Machine-learning estimates, not calculations

Q: What does surrogate HSE06 give for Ca on In's site next to Te on O's site in bixbyite In2O3 (Ia-3)?
A: The E_bind (positive if bound) for Ca(In)′ + Te(O)•••••• ⇌ (Ca(In)-Te(O))••••• is 3.17 eV.